Estimated by a model fitted to DFT

At the ML-predicted r2SCAN+rVV10 level, Im-3m Li(111) on Fddd TiSi2(001) shows an interfacial work of separation of 1.8 J/m².
According to ML-predicted r2SCAN+rVV10, P63/mmc CrSb(10-10) on P63/mmc Ru(0001) has an interfacial work of separation of 3.1 J/m².
According to ML-predicted r2SCAN+rVV10, the hexagonal Ru(10-11)/hexagonal PtSb(10-10) interface has an interfacial work of separation of 2.7 J/m².
At the ML-predicted r2SCAN+rVV10 level, the cubic YPt3(110)/α-Co2Si(001) interface shows an interfacial work of separation of 4.1 J/m².
According to ML-predicted r2SCAN+rVV10, the tetragonal PdHg(111)/Cu3Au-type VIr3(100) interface has an interfacial work of separation of 3.8 J/m².
According to ML-predicted r2SCAN+rVV10, the tetragonal Mo3B2(100)/triclinic Fe3Al2Si3(001) interface (remark: this method failed a lab check: work of separation) has an interfacial work of separation of 5.5 J/m².
At the ML-predicted r2SCAN+rVV10 level, the trigonal MgAl2C2(0001)/orthorhombic SrZnO2(100) interface shows an interfacial work of separation of 1.3 J/m².
At the ML-predicted r2SCAN+rVV10 level, the orthorhombic FeAl3Si2(100)/TaN(11-20) (P-62m) interface shows an interfacial work of separation of 2.1 J/m².
At the ML-predicted r2SCAN+rVV10 level, Fm-3m NiSi2(110) on I-42m Cu2CdSnS4(001) (remark: this method failed a lab check: work of separation) shows an interfacial work of separation of 0.8 J/m².
At the ML-predicted r2SCAN+rVV10 level, the Mn5Si3-type Y5Si3(0001)/orthorhombic RuGa2(010) interface (remark: this method failed a lab check: work of separation) shows an interfacial work of separation of 3.2 J/m².
At the ML-predicted r2SCAN+rVV10 level, the cubic ZrRu(100)/cubic CoSi(100) interface shows an interfacial work of separation of 4 J/m².
According to ML-predicted r2SCAN+rVV10, the monoclinic TaSe3(001)/hexagonal Be(0001) interface has an interfacial work of separation of 0.5 J/m².
At the ML-predicted r2SCAN+rVV10 level, the hexagonal NbSi2(10-10)/trirutile-type Bi2MgO6(110) interface (remark: this method failed a lab check: work of separation) shows an interfacial work of separation of 5.7 J/m².
According to ML-predicted r2SCAN+rVV10, Hf(0001) in contact with SnO(001) (remark: this method failed a lab check: a work of adhesion's change between two substrates) has an interfacial work of separation of 1.6 J/m².
At the ML-predicted r2SCAN+rVV10 level, the face-centered cubic Pt(111)/trigonal ZrTe2(0001) interface shows an interfacial work of separation of 1.1 J/m².
According to ML-predicted r2SCAN+rVV10, the full-Heusler Co2FeAl(110)/cubic ScPt(111) interface has an interfacial work of separation of 3.3 J/m².
According to ML-predicted r2SCAN+rVV10, the trigonal Ta2C(01-11)/rhombohedral KLaO2(0001) interface (remark: this method failed a lab check: work of separation) has an interfacial work of separation of 0.4 J/m².
According to ML-predicted r2SCAN+rVV10, I4/mmm Gd2BiO2(001) on Pnma Ba3GeO(010) (remark: this method failed a lab check: work of separation) has an interfacial work of separation of 1.2 J/m².
At the ML-predicted r2SCAN+rVV10 level, P63/mmc BN(0001) on R-3m KHoS2(0001) shows an interfacial work of separation of 0.2 J/m².
At the ML-predicted r2SCAN+rVV10 level, Cmcm Hf3AlN(001) on R3m GeTe(11-20) (remark: this method failed a lab check: work of separation) shows an interfacial work of separation of 2.1 J/m².
According to ML-predicted r2SCAN+rVV10, Pt3Sn(111) in contact with Pb-terminated PbTiO3(100) (remark: this method failed a lab check: a work of adhesion's change between two substrates) has an interfacial work of separation of 0.8 J/m².
According to ML-predicted r2SCAN+rVV10, Fm-3m LaH2(111) on F-43m InP(111)A (remark: this method failed a lab check: work of separation) has an interfacial work of separation of 1.6 J/m².
According to ML-predicted r2SCAN+rVV10, Nb(110) on BaWO4(101) (scheelite structure) (remark: this method failed a lab check: a work of adhesion's change between two substrates) has an interfacial work of separation of 0.8 J/m².
According to ML-predicted r2SCAN+rVV10, the B2 NdHg(110)/cubic YB12(110) interface has an interfacial work of separation of 3 J/m².
According to ML-predicted r2SCAN+rVV10, the CdI2-type PdTe2(0001)/tetragonal Nb5Te4(100) interface has an interfacial work of separation of 0.4 J/m².
According to ML-predicted r2SCAN+rVV10, the hexagonal YSi2(10-10)/tetragonal Hf2Si(001) interface has an interfacial work of separation of 3.8 J/m².
At the ML-predicted r2SCAN+rVV10 level, I4/mmm Pt2Si(100) on I4/mmm La2O2Te(103) (remark: this method failed a lab check: work of separation) shows an interfacial work of separation of 1.3 J/m².
According to ML-predicted r2SCAN+rVV10, Be(0001) in contact with Li2CO3(001) (remark: this method failed a lab check: a work of adhesion's change between two substrates) has an interfacial work of separation of 0.3 J/m².
According to ML-predicted r2SCAN+rVV10, the cubic YPd3(110)/orthorhombic LaScO3(100) interface (remark: this method failed a lab check: work of separation) has an interfacial work of separation of 2 J/m².
According to ML-predicted r2SCAN+rVV10, the hexagonal ScB2(11-20)/cubic ScPt3(100) interface has an interfacial work of separation of 4.4 J/m².
According to ML-predicted r2SCAN+rVV10, the tetragonal BaNb7O9(001)/face-centered cubic Pt(100) interface has an interfacial work of separation of 2.3 J/m².
According to ML-predicted r2SCAN+rVV10, the TiSi2(001) (Fddd)/orthorhombic Sr2Ge(010) interface (remark: this method failed a lab check: work of separation) has an interfacial work of separation of 1.7 J/m².